Estimated by a model fitted to DFT

At the ML-r2SCAN+rVV10 level, Ta(110)/Mo-terminated SrMoO3(001) (cubic perovskite type) (remark: this method has passed no lab check, and failed one on pairs that react) shows a work of separation of 3.68 J/m². According to ML-r2SCAN+rVV10, the Pnnm CuSe2(101)/R-3m LaCuO2(11-20) interface (remark: this method failed a lab check: work of separation) has a work of separation of 0.63 J/m². At the ML-r2SCAN+rVV10 level, the Im-3m Li(100)/Fm-3m Ag(111) interface shows a work of separation of 1.57 J/m². According to ML-r2SCAN+rVV10, the P-3m1 CaMg2Bi2(0001)/Pa-3 RuTe2(111) interface has a work of separation of 1.13 J/m². At the ML-r2SCAN+rVV10 level, Pm-3m SrHg(100) on Pm-3m KMgH3(100) (remark: this method failed a lab check: work of separation) shows a work of separation of 0.5 J/m². At the ML-r2SCAN+rVV10 level, the C2/m Sr2Ru3O10(100)/Pnma Ca3SiO(110) interface (remark: this method failed a lab check: work of separation) shows a work of separation of 3.21 J/m². According to ML-r2SCAN+rVV10, the Ibam V6Si5(010)/Fm-3m Ca(100) interface has a work of separation of 2.07 J/m². At the ML-r2SCAN+rVV10 level, the Pm-3m NdCd(111)/F-43m ScAuSn(110) interface (remark: this method failed a lab check: work of separation) shows a work of separation of 2.19 J/m². According to ML-r2SCAN+rVV10, Pt(001)/MgO(001) (rock salt type) (remark: this method failed a lab check: a work of adhesion's change between two substrates) has a work of separation of 1.12 J/m². According to ML-r2SCAN+rVV10, the I4/m Hf5Te4(110)/Fd-3m ZrMo2(100) interface has a work of separation of 2.26 J/m². According to ML-r2SCAN+rVV10, the R-3m PdCoO2(0001)/F-43m AlSb(111)B interface (remark: this method failed a lab check: work of separation) has a work of separation of 3.93 J/m². At the ML-r2SCAN+rVV10 level, the Pm-3m VIr3(111)/Pm-3m LaZn(110) interface shows a work of separation of 3.58 J/m².